Hf1 O5 W1 (space group No. 9) by ML-DFT-r2SCAN => electronic part of the relative permittivity at the r²SCAN level 4.55
ordered Rb1.5Na0.5FeO4 (space group No. 147) by ML-DFT-HSE06 => ε∞ 2.78